Estimates, from a fitted model

For each compound: ML-estimated E_g [eV]; ML-estimated Vickers hardness [GPa]; ML-estimated thermal conductivity λ [W/(m K)]
MgCd2Ge2O7 | 3.98 6.2 3.4
MoTe0.4Se1.6 | 1.44 3.1 17
Tl1.9Cu0.1Se3 | 1.06 0.66 0.43
TaITe | 0.62 2.0 2.7
AgSmGe0.6Si0.4O4 | 3.41 6.6 1.4
NdMnTeO | 1.46 3.6 2.7
CaMgHgN2 (P-3m1) | 1.65 5.2 4.4
Mg0.97Zn0.03Se | 4.45 1.7 3.4
Cd3N2 | 0.41 3.7 6.5
BeGeP1.7As0.3 | 1.69 11 25
SrTlTaS4 | 1.92 1.8 0.70
In2SrIrO6 | 0.86 8 3.4
K2Ga3AgSe6 | 1.94 1.6 0.71
GeBi2Te3.8S0.2 | 0.26 0.69 0.69
Eu3AgCoBr9O29 | 2.62 2.5 1.5
K0.9Rb0.1GaSe2 | 2.63 1.3 1.3
RbZn0.03SbHg0.97Se3 | 1.67 0.76 0.37
Sr3YSb3O12 (R-3) | 4.33 8 1.8
Mg0.62Ni0.38O | 4.01 9 14
Sc3In5O12 | 3.98 10 8
Cu2MnSn0.25Ge0.75S4 (I-4) | 2.05 3.3 2.3
BeZnTe0.2S1.8 | 3.76 4.5 6.3
Sr(NiN)2 | 0.66 6.5 14
Eu1.6Sr0.4SiO4 | 2.57 7.4 2.5